ML estimates for real and hypothetical materials (not calculations)

Ga2SSeTe in Cc, for T = 300 K by ML-r2SCAN+rVV10 => lattice thermal conductivity without isotope scattering 4.5 W/m·K
GeHgMnO5 in P-1 by ML-r2SCAN+U => electron band mass 1.56 m_0
Ga0.5625Al0.4375As/In0.0625Al0.875Ga0.0625As interface, coherently strained to (001)-oriented GaAs by ML-HSE06 with spin–orbit coupling (remark: this method failed a lab check) => conduction band offset Ec(In0.0625Al0.875Ga0.0625As) − Ec(Al0.4375Ga0.5625As) -0.22 eV
HfV on ZrO2 by ML-DFT (r2SCAN) (remark: a learned potential made the glass; this method failed a lab check) => effective work function (EWF) 3.72 eV
CsO3RbSi in C2/m by ML-PBE0 => static εr 8.0
BaCuRhTe4 (barium copper rhodium telluride) in P-1, (-211) surface by ML-DFT (r2SCAN) => surface energy per unit area 0.35 J m-2
Ti-Nb-Mn compound Ti3NbMn8 in P3m1, neutral missing Mn atom (V_Mn), under manganese-rich conditions by ML-DFT (r2SCAN) => formation energy E_f 2.14 eV
In0.375Al0.625As0.5Sb0.5/In0.1875Al0.8125As0.125Sb0.875 on In0.875Al0.125As(001) by ML-HSE06 with spin–orbit coupling (remark: this method failed a lab check) => valence band offset Ev(In0.375Al0.625As0.5Sb0.5) − Ev(In0.1875Al0.8125As0.125Sb0.875) -0.22 eV
MgCo6GaC2 in Fm-3m by ML-DFT (r2SCAN) => shear elastic modulus 104 GPa
Ag7BBiInSe4Te4 in Pc, (101) surface by ML-DFT (r2SCAN) => surface energy per unit area 0.20 J m-2
Bi2SnO4 (bismuth tin oxide) in C2/m by ML-r2SCAN+rVV10 => shear elastic modulus 22.3 GPa
solid solution of gold in copper at a temperature of 700 K by ML-DFT (r2SCAN) => free energy change per solute atom on segregation from the bulk to grain boundaries -0.32 eV